# Output of a DFT surrogate for materials that may not exist (not simulated directly)

According to ML-r2SCAN+rVV10 with HSE06 band edges, B2 TiTc(110) on a cubic La2O3(110) substrate (remark: this method failed a lab check) has a Schottky barrier height for electrons of 1.07 eV.
At the ML-r2SCAN+rVV10 with HSE06 band edges level, Fm-3m TiC(100) on I-42d SiO2(110) (remark: this method failed a lab check) shows a Schottky barrier height for electrons of 3.82 eV.
According to ML-r2SCAN+rVV10 with HSE06 band edges, hexagonal Nb2GaC(0001) on a rhombohedral Sb2Te2Se(0001) substrate (remark: this method failed a lab check) has a Schottky barrier height for electrons of -0.32 eV.
According to ML-r2SCAN+rVV10 with HSE06 band edges, tetragonal Zr9S2(001) on a tetragonal MgAs4(100) substrate (remark: this method failed a lab check) has a Schottky barrier height for electrons of 0.73 eV.
At the ML-r2SCAN+rVV10 with HSE06 band edges level, rhombohedral Ni3Se2(10-11) on a tetragonal MgF2(101) substrate (remark: this method failed a lab check) shows a Schottky barrier height for electrons of 3.49 eV.
According to ML-r2SCAN+rVV10 with HSE06 band edges, hexagonal Dy(10-11) on a rhombohedral B6As(01-12) substrate (remark: this method failed a lab check; 4f levels left out) has a Schottky barrier height for electrons of 1.14 eV.
According to ML-r2SCAN+rVV10 with HSE06 band edges, monoclinic TaS3(10-1) on a triclinic CaGe2O5(10-1) substrate (remark: this method failed a lab check) has a Schottky barrier height for electrons of 1.69 eV.
According to ML-r2SCAN+rVV10 with HSE06 band edges, hexagonal Ho(10-11) on a hexagonal SrCuAs(10-12) substrate (remark: this method failed a lab check; 4f levels left out) has a Schottky barrier height for electrons of 0.39 eV.